Task: estimate the ML-r2SCAN+rVV10 result for the rhombohedral Pr7Nb8BiO32(11-20) surface (R3m) (remark: 4f levels left out).
Answer: ionization energy 5.98 eV

Q: What does ML-r2SCAN with hybrid band edges give for an amorphous Sr0.6Si0.4O1.4/4H-SiC stack (remark: a learned potential made the glass; this method failed a lab check)?
A: The electron barrier height is 0.97 eV.

Q: What does an ML model of a dielectric-dependent hybrid + SOC give for a BaZr0.25Ti0.75O3/BaSnO3 heterostructure grown on LaScO3(001) (remark: this method failed a lab check)?
A: The CBM of BaSnO3 relative to BaZr0.25Ti0.75O3 is -0.54 eV.

Task: estimate the ML-r2SCAN+rVV10 result for orthorhombic K5H4Cl (Immm).
Answer: predicted electronic band gap 3.95 eV

Q: What does ML-r2SCAN+rVV10 with HSE06 band edges give for monolayer SnSe on Td-MoTe2 (remark: this method failed a lab check)?
A: The electron Schottky barrier is 1.36 eV.

Q: What does ML-r2SCAN+rVV10 give for orthorhombic Cs2SBr3Cl (Amm2)?
A: The E_form is -1.25 eV per atom.

Task: estimate the ML-hybrid DFT (HSE06) result for the rhombohedral Rb2Mg(SeO3)2(01-15) surface (R-3m) (from the bulk band edges).
Answer: ionization energy 6.62 eV

Q: What does ML-r2SCAN+rVV10 give for triclinic C14H32Gd2O28 (P-1)?
A: The m_h* is 14.2 m_0.

Q: What does ML-DFT (r2SCAN) give for CoZn13 in contact with BP(001)?
A: The areal energy density of the interface is 1.08 J/m^2.

Q: What does ML-r2SCAN+rVV10 give for I41/amd Mo2N(001) on Fd-3m La2Sn2O7(100) (remark: this method failed a lab check)?
A: The work of separation is 2.00 J/m^2.

Q: What does ML-r2SCAN+rVV10 give for monoclinic ZnIn2SiSb4 (C2)?
A: The predicted electronic band gap is 0.51 eV.

Task: estimate the ML-DFT (r2SCAN) result for tetragonal Mg3Sb2Pd6Pt9 (P4/mmm).
Answer: ħω_p 3.41 eV

Task: estimate the ML-RPBE result for the (111) surface of Mo2N (Pbcn).
Answer: RPBE-calculated adsorption energy E_ads for CO -1.91 eV

Q: What does ML-HSE06 + SOC give for an InGaAs (18.75% In)/SiGe (59.375% Ge) heterostructure grown on Ge(110) (remark: this method failed a lab check)?
A: The CBM of Si0.40625Ge0.59375 relative to In0.1875Ga0.8125As is 0.06 eV.

Q: What does ML-DFT (r2SCAN) give for tetragonal Sr3CdSe4 (P4_2/nmc)?
A: The bulk modulus K is 43.5 GPa.

Task: estimate the ML-r2SCAN+rVV10 with HSE06 band edges result for Fd-3m Ca2Nb2O7(110) with an I4_1/amd Zr9S2(001) overlayer (remark: this method failed a lab check).
Answer: electron Schottky barrier 0.37 eV

Task: estimate the ML-DFT (r2SCAN) result for the cubic Sr2CaWO6(100) surface (Fm-3m) (from the bulk band edges).
Answer: ionization energy 5.06 eV

Q: What does ML-DFT (r2SCAN) give for the orthorhombic Ta3Mn9Nb12IrRh(131) surface (Cmcm)?
A: The surface energy per unit area is 2.54 J/m^2.

Q: What does ML-r2SCAN+rVV10 give for tetragonal Mg4U4I3Br21 (I4_1/a)?
A: The predicted electronic band gap is 0.88 eV.

Q: What does ML-r2SCAN+rVV10 give for orthorhombic Ge2PtBi (Pmma)?
A: The bulk modulus K is 83 GPa.

Task: estimate the ML-r2SCAN with HSE06's shift result for amorphous La2O3-HfO2-Al2O3 (molar ratio 33.3:61.1:5.6) (remark: a learned potential made the glass; this method failed a lab check).
Answer: predicted Tauc optical gap 5.46 eV

Q: What does ML-r2SCAN+rVV10 with HSE06 band edges give for ZrNCl monolayer in contact with PdBi2 (remark: this method failed a lab check)?
A: The electron Schottky barrier is 0.14 eV.

Q: What does ML-DFT (r2SCAN) give for amorphous ZnO-SnO2-Ga2O3 (molar ratio 53:38.9:8.1) (remark: a learned potential made the glass)?
A: The static dielectric constant is 14.1.

Q: What does ML-DFT (r2SCAN) give for the cubic YMo(211) surface (Pm-3m)?
A: The surface energy per unit area is 0.90 J/m^2.

Task: estimate the ML-RPBE result for the spinel LiIr2O4(111) surface.
Answer: RPBE-calculated adsorption energy E_ads for OOH 3.06 eV

Q: What does ML-DFT (r2SCAN) give for Bi2Mo2O5(MoO3)2 (P21/c)?
A: The Tr(κ_L)/3 of the isotopically pure material at 300 K (BTE, r2SCAN functional) is 3.20 W/(m·K).

Q: What does ML-DFT-PBEsol give for tetragonal Zn2CrSn (I4/mmm)?
A: The electron-phonon resistivity at 300 K is 31.3 μΩ cm.

Task: estimate the ML-hybrid DFT (HSE06) result for the orthorhombic SrCa2HgF8(001) surface (Pmmm) (from the bulk band edges).
Answer: ionization energy 8.37 eV

Task: estimate the ML-DFT-PBEsol result for Co2GaAl (C2/m).
Answer: electron-phonon resistivity at 300 K 7.7 μΩ cm

Task: estimate the ML-r2SCAN with HSE06 band edges result for K on Ba's site in BaSi4O9 (P321) (in the growth that favours it most) (remark: further charges may be stable).
Answer: ΔH_f (E_F = E_VBM + E_g/2) -0.31 eV

Q: What does ML-DFT (r2SCAN) give for crystalline Zr3ScC4 on amorphous HfO2 with 7 O/nm² between them (remark: a learned potential made the glass; this method failed a lab check)?
A: The WF_eff is 4.05 eV.

Task: estimate the ML-hybrid DFT (HSE06) result for an Ac-site vacancy (VAc) in monoclinic Cs3La2AcS6 (C2/m) (remark: further charges may be stable).
Answer: E(0/−) - E_VBM 1.17 eV